Estimated by a model fitted to DFT

compound, symmetry, system, method, remark, result
wurtzite GaN, P63mc, first-neighbour pair formed by the Cd-on-Ga substitution and the Se_N substitutional defect, surrogate HSE06, shallow levels aren't counted, +1/0 thermodynamic level below the CBM 3.05 eV
monoclinic HfO2, -, first-neighbour pair formed by an interstitial Ni atom and an interstitial Be atom, surrogate HSE06, -, binding energy with pair and constituents neutral 0.55 eV